# Properties predicted by machine learning for real and hypothetical materials (not first-principles results)

When LiBSe₂O₈ [P4̄] (temperature: 300 K) is calculated with ML-r2SCAN meta-GGA, the tunnelling percent of conductivity is 11.

When GaInBAs₂P [I4̄2d] (temperature: 300 K) is calculated with ML-r2SCAN meta-GGA, the tunnelling percent of conductivity is 0.

We ran ML-r2SCAN meta-GGA on CuAlGeSe4 [I-4] (at 300 K) and found that its tunnelling percent of conductivity is 1.

We ran ML-r²SCAN+rVV10 on CaSrGeSe₄ [Ama2] (temperature: 300 K) and found that its tunnelling percent of conductivity is 27.

We ran ML-r²SCAN+rVV10 on BaLiS3 [P21] (at 300 K) and found that its tunnelling percent of conductivity is 10.

We ran ML-r2SCAN meta-GGA on Ba2Si2SnGeAs8 [P-42m] (at 300 K) and found that its tunnelling percent of conductivity is 11.

When ordered PSe₀.₇₅S₀.₂₅ [P1] (temperature: 300 K) is calculated with ML-r²SCAN+rVV10, the tunnelling percent of conductivity is 7.

When Ga2S3 [Cc] (at 300 K) is calculated with ML-r2SCAN meta-GGA, the tunnelling percent of conductivity is 1.

When GdAlO₃ (gadolinium orthoaluminate) [Cmcm] (temperature: 300 K) is calculated with ML-r2SCAN meta-GGA, the tunnelling percent of conductivity is 17.

We ran ML-r2SCAN meta-GGA on Sr16La8YRu7O48 [P-1] (at 300 K) and found that its tunnelling percent of conductivity is 26.

We ran ML-r2SCAN meta-GGA on Cr₂GdKO₈ [C2/c] (temperature: 300 K) and found that its tunnelling percent of conductivity is 27.

We ran ML-r2SCAN meta-GGA on RhKO₂ [R3̄m] (temperature: 300 K) and found that its tunnelling percent of conductivity is 1.

We ran ML-r2SCAN meta-GGA on NaYO₂ (sodium yttrium oxide) [R3̄m] (temperature: 300 K) and found that its tunnelling percent of conductivity is 2.

When ordered Ba₀.₅Ca₀.₅Sn₁.₅Ge₀.₅O₅ [P1̄] (temperature: 300 K) is calculated with ML-r2SCAN meta-GGA, the tunnelling percent of conductivity is 12.

We ran ML-r²SCAN+rVV10 on Si2TeSe3 [Pm] (at 300 K) and found that its tunnelling percent of conductivity is 3.

We ran ML-r²SCAN+rVV10 on YF₂I [R3̄m] (temperature: 300 K) and found that its tunnelling percent of conductivity is 4.

We ran ML-r2SCAN meta-GGA on CdDy₂BaSe₅ [I4/mcm] (temperature: 300 K) and found that its tunnelling percent of conductivity is 25.

We ran ML-r²SCAN+U on Sr2Li15Nb3PtO16 [C2] (at 300 K) and found that its tunnelling percent of conductivity is 28.

We ran ML-r²SCAN+rVV10 on AgHo₅Se₈ [F4̄3m] (temperature: 300 K) and found that its tunnelling percent of conductivity is 10.

We ran ML-r2SCAN meta-GGA on Cu2MgSiSe3Te [Cm] (at 300 K) and found that its tunnelling percent of conductivity is 2.

When BiRbSe₂ [R3̄m] (temperature: 300 K) is calculated with ML-r²SCAN+rVV10, the tunnelling percent of conductivity is 11.

When PbF₄ (lead(IV) fluoride) [I4/mmm] (temperature: 300 K) is calculated with ML-r²SCAN+rVV10, the tunnelling percent of conductivity is 11.

We ran ML-r²SCAN+rVV10 on SnZrSeO₃ [Pmn2₁] (temperature: 300 K) and found that its tunnelling percent of conductivity is 4.

When AgBSeS [I212121] (at 300 K) is calculated with ML-r2SCAN meta-GGA, the tunnelling percent of conductivity is 19.